1. CsNaNbOF5 (Pbcn, no. 60): ML-r²SCAN shifted to the HSE06 gap predicted offset of the absorption onset above the band gap 0.041 eV
2. RaCdHfPbSe6 (F-43m, no. 216): ML-r²SCAN shifted to the HSE06 gap predicted offset of the absorption onset above the band gap 0.269 eV
3. BaH2SiSe3S (Cm, no. 8): ML-r²SCAN+rVV10 shifted to the HSE06 gap predicted offset of the absorption onset above the band gap 0.661 eV
4. Ta(SO4)2Br (P-3m1, no. 164): ML-r²SCAN shifted to the HSE06 gap + SOC predicted offset of the absorption onset above the band gap 0.100 eV
5. Rb6Br2Cl3F (C2/m, no. 12): ML-r²SCAN+rVV10 shifted to the HSE06 gap predicted offset of the absorption onset above the band gap 0.058 eV
6. Cs2Sr2US6 (C2/m, no. 12): ML-r²SCAN+rVV10 shifted to the HSE06 gap predicted offset of the absorption onset above the band gap 0.363 eV
7. InGaSiF6 (C2, no. 5): ML-r²SCAN+U shifted to the HSE06 gap predicted offset of the absorption onset above the band gap 0.150 eV
8. LiTlHVO3 (C2): ML-r²SCAN+rVV10 shifted to the HSE06 gap predicted offset of the absorption onset above the band gap 0.159 eV
9. CrSiTeO8 (C2221): ML-r²SCAN shifted to the HSE06 gap predicted offset of the absorption onset above the band gap 0.109 eV
10. Ge2MoW3O16 (Cmcm, no. 63): ML-r²SCAN+rVV10 shifted to the HSE06 gap predicted offset of the absorption onset above the band gap 0.882 eV
11. RaEuHfZrO6 (F-43m, no. 216): ML-r²SCAN shifted to the HSE06 gap predicted offset of the absorption onset above the band gap 0.106 eV
12. Ba4Bi2S7 (R-3m, no. 166): ML-r²SCAN shifted to the HSE06 gap + SOC predicted offset of the absorption onset above the band gap 0.204 eV